Compound & Functional & Remark & Result \\
\hline
amorphous Ta0.6B0.4O2.1 on GaAs & ML-r²SCAN with hybrid band edges & a learned potential made the glass; this method failed a lab check & conduction-band offset ΔE$_{c}$ (Ta$_{0.6}$B$_{0.4}$O$_{2.1}$ relative to GaAs) 1.32 eV \\
single-layer MoS$_{2}$/Si$_{0.8}$Ta$_{0.2}$O$_{2.1}$ interface & ML-r²SCAN with hybrid band edges & a learned potential made the glass; this method failed a lab check & conduction-band offset ΔE$_{c}$ (Si$_{0.8}$Ta$_{0.2}$O$_{2.1}$ relative to MoS$_{2}$) 2.20 eV \\
SiGe$_{3}$/Ti$_{0.6}$Zr$_{0.4}$O$_{2}$ interface & ML-r²SCAN with hybrid band edges & a learned potential made the glass; this method failed a lab check & conduction-band offset ΔE$_{c}$ (Ti$_{0.6}$Zr$_{0.4}$O$_{2}$ relative to SiGe$_{3}$) 1.01 eV \\
SiGe/Si$_{0.6}$Sc$_{0.4}$O$_{1.8}$ interface & ML-r²SCAN with hybrid band edges & a learned potential made the glass; this method failed a lab check & conduction-band offset ΔE$_{c}$ (Si$_{0.6}$Sc$_{0.4}$O$_{1.8}$ relative to SiGe) 2.85 eV \\
amorphous Ga0.7Si0.3O1.41N0.16 on SiGe3 & ML-r²SCAN with hybrid band edges & a learned potential made the glass; this method failed a lab check & conduction-band offset ΔE$_{c}$ (Ga$_{0.7}$Si$_{0.3}$O$_{1.41}$N$_{0.16}$ relative to SiGe$_{3}$) 0.83 eV \\
GaN/Si$_{0.7}$B$_{0.3}$O$_{1.59}$N$_{0.18}$ interface & ML-r²SCAN with hybrid band edges & a learned potential made the glass; this method failed a lab check & conduction-band offset ΔE$_{c}$ (Si$_{0.7}$B$_{0.3}$O$_{1.59}$N$_{0.18}$ relative to GaN) 4.14 eV \\
single-layer WSe$_{2}$/Al$_{0.9}$Ba$_{0.1}$O$_{1.05}$N$_{0.26}$ interface & ML-r²SCAN with hybrid band edges & a learned potential made the glass; this method failed a lab check & conduction-band offset ΔE$_{c}$ (Al$_{0.9}$Ba$_{0.1}$O$_{1.05}$N$_{0.26}$ relative to WSe$_{2}$) 1.75 eV \\
GaN/Dy$_{0.6}$Zr$_{0.4}$O$_{1.24}$N$_{0.31}$ interface & ML-r²SCAN with hybrid band edges & a learned potential made the glass; this method failed a lab check; 4f levels left out & conduction-band offset ΔE$_{c}$ (Dy$_{0.6}$Zr$_{0.4}$O$_{1.24}$N$_{0.31}$ relative to GaN) 1.16 eV \\
amorphous La0.6Mg0.4O1.3 on GaP & ML-r²SCAN with hybrid band edges & a learned potential made the glass; this method failed a lab check & conduction-band offset ΔE$_{c}$ (La$_{0.6}$Mg$_{0.4}$O$_{1.3}$ relative to GaP) 1.31 eV \\
4H-SiC/Si$_{0.6}$Sc$_{0.4}$O$_{1.8}$ interface & ML-r²SCAN with hybrid band edges & a learned potential made the glass; this method failed a lab check & conduction-band offset ΔE$_{c}$ (Si$_{0.6}$Sc$_{0.4}$O$_{1.8}$ relative to 4H-SiC) 2.05 eV \\
single-layer MoS$_{2}$/Dy$_{0.8}$Rh$_{0.2}$O$_{1.5}$ interface & ML-r²SCAN with hybrid band edges & a learned potential made the glass; this method failed a lab check; 4f levels left out & conduction-band offset ΔE$_{c}$ (Dy$_{0.8}$Rh$_{0.2}$O$_{1.5}$ relative to MoS$_{2}$) 2.62 eV \\
4H-SiC/Al$_{0.6}$Si$_{0.4}$O$_{0.38}$N$_{0.88}$ interface & ML-r²SCAN with hybrid band edges & a learned potential made the glass; this method failed a lab check & conduction-band offset ΔE$_{c}$ (Al$_{0.6}$Si$_{0.4}$O$_{0.38}$N$_{0.88}$ relative to 4H-SiC) 0.99 eV \\
GaAs/Si$_{0.9}$B$_{0.1}$O$_{0.43}$N$_{1.01}$ interface & ML-r²SCAN with hybrid band edges & a learned potential made the glass; this method failed a lab check & conduction-band offset ΔE$_{c}$ (Si$_{0.9}$B$_{0.1}$O$_{0.43}$N$_{1.01}$ relative to GaAs) 2.74 eV \\
SiGe/In$_{0.7}$Be$_{0.3}$O$_{1.35}$ interface & ML-r²SCAN with hybrid band edges & a learned potential made the glass; this method failed a lab check & conduction-band offset ΔE$_{c}$ (In$_{0.7}$Be$_{0.3}$O$_{1.35}$ relative to SiGe) -0.75 eV \\
single-layer MoS$_{2}$/BScO$_{3}$ interface & ML-r²SCAN with hybrid band edges & a learned potential made the glass; this method failed a lab check & conduction-band offset ΔE$_{c}$ (BScO$_{3}$ relative to MoS$_{2}$) 2.79 eV \\
InGaAs$_{2}$/Ga$_{0.7}$Sc$_{0.3}$O$_{1.5}$ interface & ML-r²SCAN with hybrid band edges & a learned potential made the glass; this method failed a lab check & conduction-band offset ΔE$_{c}$ (Ga$_{0.7}$Sc$_{0.3}$O$_{1.5}$ relative to InGaAs$_{2}$) 1.42 eV \\
amorphous Lu2Ti2O7 on GaAs & ML-r²SCAN with hybrid band edges & a learned potential made the glass; this method failed a lab check & conduction-band offset ΔE$_{c}$ (Lu$_{2}$Ti$_{2}$O$_{7}$ relative to GaAs) 1.28 eV \\
Si/ErTaO$_{4}$ interface & ML-r²SCAN with hybrid band edges & a learned potential made the glass; this method failed a lab check; 4f levels left out & conduction-band offset ΔE$_{c}$ (ErTaO$_{4}$ relative to Si) 1.14 eV \\
amorphous C0.6Zr0.4O2 on GaN & ML-r²SCAN with hybrid band edges & a learned potential made the glass; this method failed a lab check & conduction-band offset ΔE$_{c}$ (C$_{0.6}$Zr$_{0.4}$O$_{2}$ relative to GaN) 2.50 eV \\
4H-SiC/Ti$_{0.8}$Zr$_{0.2}$O$_{2}$ interface & ML-r²SCAN with hybrid band edges & a learned potential made the glass; this method failed a lab check & conduction-band offset ΔE$_{c}$ (Ti$_{0.8}$Zr$_{0.2}$O$_{2}$ relative to 4H-SiC) -0.36 eV \\
amorphous Sc0.8La0.2O1.5 on InP & ML-r²SCAN with hybrid band edges & a learned potential made the glass; this method failed a lab check & conduction-band offset ΔE$_{c}$ (Sc$_{0.8}$La$_{0.2}$O$_{1.5}$ relative to InP) 2.59 eV \\
4H-SiC/Zr$_{0.8}$Ta$_{0.2}$O$_{2.1}$ interface & ML-r²SCAN with hybrid band edges & a learned potential made the glass; this method failed a lab check & conduction-band offset ΔE$_{c}$ (Zr$_{0.8}$Ta$_{0.2}$O$_{2.1}$ relative to 4H-SiC) 0.30 eV \\
amorphous Si0.7Nb0.3O2.15 on 3C-SiC & ML-r²SCAN with hybrid band edges & a learned potential made the glass; this method failed a lab check & conduction-band offset ΔE$_{c}$ (Si$_{0.7}$Nb$_{0.3}$O$_{2.15}$ relative to 3C-SiC) 1.83 eV \\
InGaSb$_{2}$/Sn$_{0.6}$Ta$_{0.4}$O$_{2.2}$ interface & ML-r²SCAN with hybrid band edges & a learned potential made the glass; this method failed a lab check & conduction-band offset ΔE$_{c}$ (Sn$_{0.6}$Ta$_{0.4}$O$_{2.2}$ relative to InGaSb$_{2}$) 1.02 eV \\
4H-SiC/SiO$_{1.45}$P$_{0.36}$ interface & ML-r²SCAN with hybrid band edges & a learned potential made the glass; this method failed a lab check & conduction-band offset ΔE$_{c}$ (Si$_{1}$O$_{1.45}$P$_{0.36}$ relative to 4H-SiC) 2.93 eV \\
single-layer WSe$_{2}$/Al$_{0.8}$Ta$_{0.2}$O$_{1.7}$ interface & ML-r²SCAN with hybrid band edges & a learned potential made the glass; this method failed a lab check & conduction-band offset ΔE$_{c}$ (Al$_{0.8}$Ta$_{0.2}$O$_{1.7}$ relative to WSe$_{2}$) 1.20 eV \\
4H-SiC/Al$_{0.7}$Tm$_{0.3}$O$_{1.5}$ interface & ML-r²SCAN with hybrid band edges & a learned potential made the glass; this method failed a lab check; 4f levels left out & conduction-band offset ΔE$_{c}$ (Al$_{0.7}$Tm$_{0.3}$O$_{1.5}$ relative to 4H-SiC) 0.84 eV \\
amorphous Al0.6Sn0.4O1.24N0.31 on 4H-SiC & ML-r²SCAN with hybrid band edges & a learned potential made the glass; this method failed a lab check & conduction-band offset ΔE$_{c}$ (Al$_{0.6}$Sn$_{0.4}$O$_{1.24}$N$_{0.31}$ relative to 4H-SiC) -1.02 eV \\
single-layer WSe$_{2}$/Hf$_{0.9}$P$_{0.1}$O$_{2.05}$ interface & ML-r²SCAN with hybrid band edges & a learned potential made the glass; this method failed a lab check & conduction-band offset ΔE$_{c}$ (Hf$_{0.9}$P$_{0.1}$O$_{2.05}$ relative to WSe$_{2}$) 1.55 eV \\
In$_{2}$AsP/Ga$_{0.7}$Zr$_{0.3}$S$_{1.65}$ interface & ML-r²SCAN with hybrid band edges & a learned potential made the glass; this method failed a lab check & conduction-band offset ΔE$_{c}$ (Ga$_{0.7}$Zr$_{0.3}$S$_{1.65}$ relative to In$_{2}$AsP) 2.00 eV \\
InAlAs$_{2}$/Si$_{0.8}$P$_{0.2}$O$_{2.1}$ interface & ML-r²SCAN with hybrid band edges & a learned potential made the glass; this method failed a lab check & conduction-band offset ΔE$_{c}$ (Si$_{0.8}$P$_{0.2}$O$_{2.1}$ relative to InAlAs$_{2}$) 3.38 eV \\
amorphous Nb0.6Ga0.4O1.7 on GaN & ML-r²SCAN with hybrid band edges & a learned potential made the glass; this method failed a lab check & conduction-band offset ΔE$_{c}$ (Nb$_{0.6}$Ga$_{0.4}$O$_{1.7}$ relative to GaN) 1.03 eV \\